Estimated by a model fitted to DFT

compound  functional  remark  W_sep [J/m²]
P4/nmm HfSiS (001)/Fd3̄m MgCu₂ (100) interface  ML-predicted r²SCAN+rVV10  -  1.27
Ag(001) on Nb2C(01−11) (anti-CdI2 structure)  ML-predicted r²SCAN+rVV10  this method has passed no lab check, and failed one on pairs that react  2.39
I4/mcm Pt₃Ge (101)/P6₃/mmc Dy (0001) interface  ML-predicted r²SCAN+rVV10  -  4.1
I41md TaP(001) on Pnma PtSi(100)  ML-predicted r²SCAN+rVV10  -  4.08
Ce(001) on Zr-ended Zr2SnC(0001) (211 MAX structure)  ML-predicted r²SCAN+rVV10  this method has passed no lab check, and failed one on pairs that react  2.62
C2/c LiTa₃O₈ (110)/Pn3̄m Cu₂O (110) interface  ML-predicted r²SCAN+rVV10  -  0.8
I4/mmm Tb₂O₂Te (103)/F4̄3m TiNiSn (110) interface  ML-predicted r²SCAN+rVV10  -  1.55
I4/mmm ZrH2(112) on Fm-3m Ir2P(111)  ML-predicted r²SCAN+rVV10  -  3.39
Mo(110) on Ta3N5(011) (pseudobrookite structure)  ML-predicted r²SCAN+rVV10  this method failed its lab check  2.46
Pm3̄m PaIr₃ (100)/R3̄m CuInO₂ (011̄2) interface  ML-predicted r²SCAN+rVV10  this method failed a lab check: work of separation  2.32
Pm3̄m TbMg (110)/R3̄m TlBiTe₂ (101̄4) interface  ML-predicted r²SCAN+rVV10  this method failed a lab check: work of separation  1.74
Cmcm ScSi(010) on Fm-3m Mg2Si(110)  ML-predicted r²SCAN+rVV10  this method failed a lab check: work of separation  1.4
Fddd RuGa₂ (001)/P6₃mc PbI₂ (0001) interface  ML-predicted r²SCAN+rVV10  -  0.62
Pmmn RuB₂ (001)/F4̄3m BAs (110) interface  ML-predicted r²SCAN+rVV10  this method failed a lab check: work of separation  2.49
Pm-3m YbIn(100) on C2/c Bi2Ti4O11(100)  ML-predicted r²SCAN+rVV10  this method failed a lab check: work of separation  2.25
Fm-3m Ca(110) on P6/mmm YSi2(10-10)  ML-predicted r²SCAN+rVV10  -  1.68
P3̄c1 Mg₄Ta₂O₉ (0001)/F4̄3m GaSb (111)B interface  ML-predicted r²SCAN+rVV10  -  1.01
P6₃/mcm Zr₅Si₃ (0001)/Im3̄m Nb (111) interface  ML-predicted r²SCAN+rVV10  -  4.47
Ta(110) on TaB(111) (CrB structure)  ML-predicted r²SCAN+rVV10  this method has passed no lab check, and failed one on pairs that react  5.17
Fm3̄m CoSi₂ (110)/P6₃/mmc Ti₂AlC (0001) interface  ML-predicted r²SCAN+rVV10  -  4.84
Pm3̄m SrMnO₃ (100)/P3₁21 BaZnO₂ (011̄2) interface  ML-predicted r²SCAN+rVV10  -  1.91
Fm3̄m HoS (100)/Pnma Sr₂Si (100) interface  ML-predicted r²SCAN+rVV10  this method failed a lab check: work of separation  0.74
C2/m TaSb₂ (001)/Pbcn V₂C (110) interface  ML-predicted r²SCAN+rVV10  -  4.13
P63/mcm Ti5Si3(10-10) on P4/mmm TiAl(110)  ML-predicted r²SCAN+rVV10  -  3.51